Learned estimates of DFT results for known or invented materials:

Within ML-r2SCAN+U, Cs2Co3(P2O7)2 (P21/c) is found to have an energy separation to the next valence band of the same spin of 0.005 eV.

Within ML-r2SCAN+U, Mg13Mn17O48 (P-1) is found to have an energy separation to the next valence band of the same spin of 0.022 eV.

Within ML-r2SCAN+U, In3MoO7 (P21) is found to have an energy separation to the next valence band of the same spin of 0.005 eV.

KAgNpTe3 (Cmcm) was studied in ML-r2SCAN+rVV10, where its energy separation to the next valence band of the same spin equals 0.017 eV.

Within ML-r2SCAN+U, V4Ta2O13 (P1) is found to have an energy separation to the next valence band of the same spin of 0.045 eV.

Within ML-r2SCAN+U, Na2Tl2ZnNiF12 (P-42m) is found to have an energy separation to the next valence band of the same spin of 0.010 eV.

Within ML-DFT-r2SCAN, Ba5Co2Mo2Se2O11 (C222) is found to have an energy separation to the next valence band of the same spin of 0.030 eV.

ZnCd3Ru8O24 (Pmma) was studied in ML-DFT-r2SCAN, where its energy separation to the next valence band of the same spin equals 0.011 eV.

Within ML-r2SCAN+rVV10, NaNpCl6 (C2/m) is found to have an energy separation to the next valence band of the same spin of 0.292 eV.

MnSc2CrO6 (P21/c) was studied in ML-r2SCAN+U, where its energy separation to the next valence band of the same spin equals 0.055 eV.

Within ML-DFT-r2SCAN, Mg2MoSbO8 (Cmmm) is found to have an energy separation to the next valence band of the same spin of 0.252 eV.

Bi2Fe2Al2O9 (Pbam) was studied in ML-r2SCAN+U, where its energy separation to the next valence band of the same spin equals 0.003 eV.

Within ML-DFT-r2SCAN, KGd4VO8 (Cm) is found to have an energy separation to the next valence band of the same spin of 0.056 eV.

FeSc3O6 (C2/m) was studied in ML-r2SCAN+U, where its energy separation to the next valence band of the same spin equals 0.039 eV.

Within ML-r2SCAN+U+rVV10, FeGe2(AlO3)2 (C2/m) is found to have an energy separation to the next valence band of the same spin of 0.732 eV.

Be4MnO5 (C2/m) was studied in ML-DFT-r2SCAN, where its energy separation to the next valence band of the same spin equals 0.084 eV.

C10H10Br2CuN2 (P21/c) was studied in ML-r2SCAN+rVV10, where its energy separation to the next valence band of the same spin equals 0.001 eV.

Within ML-r2SCAN+U, Cu5FeRh6O13 (Pmn21) is found to have an energy separation to the next valence band of the same spin of 0.002 eV.

BiCu(SO4)(OH)3 (Pnma) was studied in ML-DFT-r2SCAN, where its energy separation to the next valence band of the same spin equals 0.001 eV.

BaZn4Co6O16 (Cm) was studied in ML-r2SCAN+U, where its energy separation to the next valence band of the same spin equals 0.036 eV.

Within ML-r2SCAN+U, Sr2CoTeO6 (Fm-3m) is found to have an energy separation to the next valence band of the same spin of 0.057 eV.

Sn2OsF12 (P3m1) was studied in ML-DFT-r2SCAN, where its energy separation to the next valence band of the same spin equals 0.253 eV.

Within ML-r2SCAN+rVV10, RbGdMgSe3 (Cmcm) is found to have an energy separation to the next valence band of the same spin of 0.000 eV.

V4As4Se14Cl4O (R3m) was studied in ML-r2SCAN+U, where its energy separation to the next valence band of the same spin equals 0.009 eV.

GdNi2O4 (I41/a) was studied in ML-r2SCAN+U, where its energy separation to the next valence band of the same spin equals 0.072 eV.

Mg30CoCrO32 (Pmmm) was studied in ML-r2SCAN+U, where its energy separation to the next valence band of the same spin equals 0.463 eV.

Ba7Mn3P4Se15O10 (C2/m) was studied in ML-DFT-r2SCAN, where its energy separation to the next valence band of the same spin equals 0.076 eV.

Within ML-r2SCAN+U, BaMnCr2O8 (P-3m1) is found to have an energy separation to the next valence band of the same spin of 0.087 eV.

Within ML-r2SCAN+rVV10, AgNpS2 (P42/mnm) is found to have an energy separation to the next valence band of the same spin of 0.012 eV.

Within ML-r2SCAN+rVV10, C12F10N2NiO4 (C2/c) is found to have an energy separation to the next valence band of the same spin of 0.023 eV.

Within ML-r2SCAN+U, LuMn2PaO8 (Cmmm) is found to have an energy separation to the next valence band of the same spin of 0.181 eV.

Within ML-r2SCAN+U, Yb2Ni7O2F20 (Pnma) is found to have an energy separation to the next valence band of the same spin of 0.002 eV.